Machine-learning estimates, not calculations

| Formula | Space group | Case | Theory | Remark | Result |
|---|---|---|---|---|---|
| hafnon (hafnium orthosilicate) | - | vacancy-potassium pair (v_Hf–K_i) | surrogate HSE | shallow levels aren't counted | transition level above valence band (+2/+1) 0.42 eV |
| zinc-blende gallium(III) arsenide | F-43m, no. 216 | fluorine-manganese pair (F_As–Mn_i) | ML-HSE | shallow levels aren't counted | transition level above valence band (+1/0) 0.7 eV |